# Approximate values from a learned model for materials that may not exist (not simulated directly)

crystal & theory & energy per unit interface area [J m⁻²] \\
\hline
TaPd2 on Ga2AsP(110) & ML-r²SCAN & 0.68 \\
Ti2Cu3 on 4H-SiC(0001) & ML-r²SCAN & 1.15 \\
Gd3Si5–β-Ga2O3 (100) interface & ML-r²SCAN & -2.90 \\
MgRh on GaN(0001) & ML-r²SCAN & 1.48 \\
Zr5Si3 on In2AsP(001) & ML-r²SCAN & -0.27 \\
Nb3Sn–BP (110) interface & ML-r²SCAN & 1.06 \\
AuCu on ZnSe(110) & ML-r²SCAN & 0.97 \\
HfNi2Si2–Si (001) interface, with segregated La & ML-r²SCAN & 0.89 \\
ScSi–Cd2SeTe (001) interface & ML-r²SCAN & -0.54 \\
V3Sb–GaN (000-1) interface & ML-r²SCAN & 0.93 \\
ZrH–GaN (000-1) interface & ML-r²SCAN & -1.57 \\
VRh–BeTe (110) interface & ML-r²SCAN & 0.78 \\
ErS–Si (111) interface, with segregated Zn & ML-r²SCAN & 0.49 \\
ScGa on InAlAs2(001) & ML-r²SCAN & -0.55 \\
VP4–4H-SiC (000-1) interface & ML-r²SCAN & 1.67 \\
AuIn2–Si (001) interface, with segregated Al & ML-r²SCAN & 0.83 \\